About these data: all values are estimated by a machine-learned model of the named method and are neither calculated nor measured. Some random noise has been added.

The ML-estimated r2SCAN meta-GGA prediction for the segregation energy (energy change on moving the dopant from inside the semiconductor to its most stable interface site) of an interstitial niobium atom sitting between the Cu film and the Si(111) surface (remark: an idealized interface) is -1.5 eV.
The ML-estimated r2SCAN meta-GGA prediction for the energy of segregation (dopant at the optimal interface site minus dopant in the semiconductor) of an extra carbon atom between lattice sites at the interface that Si(110) forms with Ni$_{3}$Ge (remark: an idealized interface) is about -2.3 eV.
If you need the segregation energy (dopant energy at the best interface site minus that inside the semiconductor) for an interface between HfGe$_{2}$ and Ge(001) containing a single tellurium atom replacing Ge (remark: an idealized interface), ML-estimated r2SCAN meta-GGA gives -3.5 eV.
Using ML-estimated r2SCAN meta-GGA, we find that the segregation energy (negative when the best interface site is more stable than a site inside the semiconductor) for the Pt$_{7}$Cu/Si(110) interface with interstitial chromium (remark: an idealized interface) is -1.81 eV.
Modelling an interface between Ga (α-gallium) and Si(111) containing beryllium occupying one Si site (remark: an idealized interface) with ML-estimated r2SCAN meta-GGA, one finds that the best-site segregation energy (interface minus semiconductor interior) is about -0.70 eV.
Evaluating the segregation energy (dopant energy at the best interface site minus that inside the semiconductor) for an interface between Be and Si(110) containing the beryllium-on-Si substitution (remark: an idealized interface) with ML-estimated r2SCAN meta-GGA gives about -2.0 eV.
For interstitial nickel at the junction of TaSn$_{2}$ (relaxed from COD 1527604) and Si(001) (remark: an idealized interface), the interfacial segregation energy (energy at the preferred interface site, taking the semiconductor interior as zero) expected from ML-estimated r2SCAN meta-GGA is -1.56 eV.
Within ML-estimated r2SCAN meta-GGA, the interfacial segregation energy for one nitrogen atom in an interstitial position at the interface of Ca on Si(001) (remark: an idealized interface) comes to about -2.65 eV.
In the case of an interstitial vanadium atom located at the Si(001)/YZn (relaxed from COD 1541248) boundary (remark: an idealized interface), the best-site segregation energy from ML-estimated r2SCAN meta-GGA is about -2.4 eV.
The ML-estimated r2SCAN meta-GGA segregation energy (negative when the best interface site is more stable than a site inside the semiconductor) for an interstitial platinum atom at the interface between YC$_{2}$ and Si(110) (remark: an idealized interface) is about -2.92 eV.
The ML-estimated r2SCAN meta-GGA prediction for the interfacial segregation energy (energy at the preferred interface site, taking the semiconductor interior as zero) of the Na_i defect at the interface of ScGa$_{2}$ on SiGe(001) (remark: an idealized interface) is about -1.6 eV.
Estimated interfacial dopant segregation energy for the Li_i defect at the interface that Si(001) forms with Hf$_{5}$Ga$_{3}$ (remark: an idealized interface) (ML-estimated r2SCAN meta-GGA): about -0.9 eV.
According to ML-estimated r2SCAN meta-GGA, the dopant segregation energy (positive if the dopant prefers the semiconductor interior to every interface site) for the Ti_i defect in the interfacial region of HfO$_{2}$/Ge(001) (remark: an idealized interface; a learned potential made the glass) equals -3.94 eV.
